Estimates for ideal, clean interfaces

1. Ca$_3$PN(100)/ScN(100) stack: ML-r2SCAN+rVV10 interfacial work of separation 1.07 J/m^2
2. P6422 TaSi2(0001) on Fm-3m GeTe(111): ML-r2SCAN+rVV10 (remark: this method failed a lab check: work of separation) interfacial work of separation 1.47 J/m^2
3. Pt$_3$Sn(111) on a Ta-terminated TaN(10$\bar{1}$2) (tungsten carbide structure) substrate: ML-r2SCAN+rVV10 (remark: this method has passed no lab check, and failed one on pairs that react) interfacial work of separation 4.46 J/m^2
4. Sc$_2$C(0001)/YPO$_4$(110) stack: ML-r2SCAN+rVV10 (remark: this method failed a lab check: work of separation) interfacial work of separation 1.62 J/m^2
5. BaNbO$_3$(100)/Hf$_2$Si(001) stack: ML-r2SCAN+rVV10 interfacial work of separation 3.15 J/m^2
6. NaCl(100)/LaCuOSe(101) stack: ML-r2SCAN+rVV10 interfacial work of separation 0.48 J/m^2
7. P42/mnm IrO2(110) on F-43m GaN(100): ML-r2SCAN+rVV10 (remark: this method failed a lab check: work of separation) interfacial work of separation 4.48 J/m^2
8. HfIr$_3$(100)/Ba$_5$Sb$_4$(100) stack: ML-r2SCAN+rVV10 (remark: this method failed a lab check: work of separation) interfacial work of separation 3.05 J/m^2
9. Cu(001) on a Na$_2$O(111) (antifluorite type) substrate: ML-r2SCAN+rVV10 (remark: this method failed a lab check: a work of adhesion's change between two substrates) interfacial work of separation 0.57 J/m^2
10. PdAs$_2$(111)/GaSb(111)A stack: ML-r2SCAN+rVV10 (remark: this method failed a lab check: work of separation) interfacial work of separation 1.47 J/m^2
11. Pt$_3$Sn(111) on a Ti$_2$N(101) (anti-rutile type) substrate: ML-r2SCAN+rVV10 (remark: this method has passed no lab check, and failed one on pairs that react) interfacial work of separation 3.69 J/m^2
12. LaPb$_3$(110)/YF$_3$(101) stack: ML-r2SCAN+rVV10 (remark: this method failed a lab check: work of separation) interfacial work of separation 0.57 J/m^2
13. Pm-3n Cr3Si(110) on I41/amd YPO4(100): ML-r2SCAN+rVV10 (remark: this method failed a lab check: work of separation) interfacial work of separation 1.75 J/m^2
14. F-43m ScPtSb(110) on Cmcm NaAlF4(010): ML-r2SCAN+rVV10 interfacial work of separation 0.39 J/m^2
15. Fd-3m LaPt2(100) on R-3m CaCN2(01-12): ML-r2SCAN+rVV10 (remark: this method failed a lab check: work of separation) interfacial work of separation 1.14 J/m^2
16. LaPd$_3$(100)/MnBi(10$\bar{1}$0) stack: ML-r2SCAN+rVV10 interfacial work of separation 2.4 J/m^2
17. R-3m MoB2(10-11) on Pn-3m Ag2O(110): ML-r2SCAN+rVV10 (remark: this method failed a lab check: work of separation) interfacial work of separation 3.38 J/m^2
18. Ir(110)/CdP$_2$(100) stack: ML-r2SCAN+rVV10 (remark: this method failed a lab check: work of separation) interfacial work of separation 2.95 J/m^2
19. Cu(111)/TiB(001) stack: ML-r2SCAN+rVV10 interfacial work of separation 3.56 J/m^2
20. Sn(101)/AgAlS$_2$(101) stack: ML-r2SCAN+rVV10 (remark: this method failed a lab check: work of separation) interfacial work of separation 0.75 J/m^2
21. Bi$_2$GeO$_5$(110)/Bi$_2$TeO$_5$(100) stack: ML-r2SCAN+rVV10 interfacial work of separation 0.39 J/m^2
22. ZrRh$_3$(100)/Bi$_2$GeO$_5$(110) stack: ML-r2SCAN+rVV10 (remark: this method failed a lab check: work of separation) interfacial work of separation 2.54 J/m^2
23. MgAl$_2$O$_4$(100)/CsF(100) stack: ML-r2SCAN+rVV10 interfacial work of separation 1.3 J/m^2
24. I4/mmm TiH2(112) on Pm-3m K3OI(100): ML-r2SCAN+rVV10 (remark: this method failed a lab check: work of separation) interfacial work of separation 1.87 J/m^2
25. Ti$_2$AlC(0001)/TaB(010) stack: ML-r2SCAN+rVV10 interfacial work of separation 5.36 J/m^2
26. Mo$_3$Ga(110)/WC(11$\bar{2}$0) stack: ML-r2SCAN+rVV10 interfacial work of separation 5.17 J/m^2
27. PtCoO$_2$(0001)/PdAs$_2$(110) stack: ML-r2SCAN+rVV10 interfacial work of separation 3.98 J/m^2
28. Pb(001) on a Ta$_2$C(01$\bar{1}$1) (anti-CdI2 type) substrate: ML-r2SCAN+rVV10 (remark: this method has passed no lab check, and failed one on pairs that react) interfacial work of separation 1.69 J/m^2
29. Fm-3m Cu(111) on R-3m TlBiS2(10-14): ML-r2SCAN+rVV10 (remark: this method failed a lab check: work of separation) interfacial work of separation 1.41 J/m^2
30. CuPd(110) on a KCl(001) (rock salt type) substrate: ML-r2SCAN+rVV10 (remark: this method failed a lab check: a work of adhesion's change between two substrates) interfacial work of separation 0.54 J/m^2
31. V$_2$C(110)/RbI(100) stack: ML-r2SCAN+rVV10 (remark: this method failed a lab check: work of separation) interfacial work of separation 0.6 J/m^2
32. CrN(100)/BaZrO$_3$(100) stack: ML-r2SCAN+rVV10 interfacial work of separation 2.61 J/m^2